Surrogate-model predictions

Q: What does estimated r²SCAN give for migration of the Pd interstitial in tetragonal zirconium dioxide (#137) (q=+2)?
A: The migration barrier is 2.29 eV.

Q: What does ML-r²SCAN give for migration of the C interstitial in bixbyite indium(III) oxide (#206) (q=+2)?
A: The migration barrier is 1.55 eV.

Q: What does ML-r²SCAN give for F migration by the vacancy mechanism in TiO2 (I41/amd) (anatase, on O's site, paired with a vacancy of O, charge +1)?
A: The migration barrier is 2.34 eV.

Task: estimate the estimated r²SCAN result for Ta migration by the interstitial mechanism in Si2N2O (Cmc21) (orthorhombic, charge 0).
Answer: migration barrier 0.92 eV

Task: estimate the ML-estimated HSE06 result for Te migration by the interstitial mechanism in BAs (F-43m) (zinc-blende, charge 0).
Answer: migration barrier 1.89 eV

Q: What does ML-predicted HSE06 give for migration of the N interstitial in rutile stannic oxide (#136) (q=-1)?
A: The migration barrier is 1.68 eV.

Q: What does surrogate HSE06 give for V$_{Te}$-mediated C$_{Te}$ diffusion in zinc-blende cadmium telluride (#216) (q=+2)?
A: The migration barrier is 1.42 eV.

Task: estimate the ML-estimated r²SCAN result for V$_{Al}$-mediated Sb$_{Al}$ diffusion in fcc aluminum (#225).
Answer: migration barrier 0.91 eV

Q: What does ML-predicted r²SCAN give for V$_{Ta}$-mediated Te$_{Ta}$ diffusion in WC-type tantalum mononitride (#187)?
A: The migration barrier is 3.81 eV.

Q: What does surrogate r²SCAN give for Hf migration by the interstitial mechanism in YOF (R-3m) (rhombohedral, charge +2)?
A: The migration barrier is 1.88 eV.

Q: What does ML-estimated HSE06 give for V$_{O}$-mediated P$_{O}$ diffusion in θ-aluminum oxide (#12) (q=-1)?
A: The migration barrier is 4.44 eV.

Task: estimate the ML-estimated r²SCAN result for migration of the S interstitial in bulk 2H-tungsten diselenide (#194) (q=+2).
Answer: migration barrier 1.18 eV

Q: What does ML-estimated HSE06 give for V$_{Zn}$-mediated Sn$_{Zn}$ diffusion in zinc-blende ZnS (#216) (q=0)?
A: The migration barrier is 1.64 eV.

Task: estimate the estimated r²SCAN result for In migration by the interstitial mechanism in SiC (F-43m) (3C, charge +3).
Answer: migration barrier 3.19 eV

Q: What does estimated r²SCAN give for V$_{Si}$-mediated N$_{Si}$ diffusion in fluorite-type nickel disilicide (#225)?
A: The migration barrier is 1.78 eV.

Task: estimate the ML-estimated HSE06 result for migration of the F interstitial in wurtzite zinc(II) oxide (#186) (q=+1).
Answer: migration barrier 1.85 eV

Task: estimate the estimated r²SCAN result for Ca migration by the interstitial mechanism in Y3Al5O12 (Ia-3d) (garnet, charge +2).
Answer: migration barrier 0.91 eV

Q: What does ML-estimated HSE06 give for migration of the K interstitial in zinc-blende indium(III) phosphide (#216) (q=+1)?
A: The migration barrier is 1.23 eV.

Task: estimate the ML-estimated r²SCAN result for F migration by the interstitial mechanism in Rh (Fm-3m) (fcc).
Answer: migration barrier 0.77 eV

Task: estimate the surrogate r²SCAN result for Sb migration by the interstitial mechanism in Cu2O (Pn-3m) (cuprite, charge +5).
Answer: migration barrier 1.45 eV

Task: estimate the surrogate r²SCAN result for Pd migration by the interstitial mechanism in GeO2 (P42/mnm) (rutile, charge +2).
Answer: migration barrier 0.94 eV

Q: What does estimated HSE06 give for V$_{Al}$-mediated Fe$_{Al}$ diffusion in wurtzite aluminum nitride (#186) (q=-2)?
A: The migration barrier is 2.6 eV.

Task: estimate the ML-r²SCAN result for migration of the Re interstitial in zinc-blende boron nitride (#216) (q=+1).
Answer: migration barrier 2.12 eV

Q: What does ML-predicted r²SCAN give for migration of the Ga interstitial in zircon-type ZrSiO$_4$ (#141) (q=+1)?
A: The migration barrier is 0.19 eV.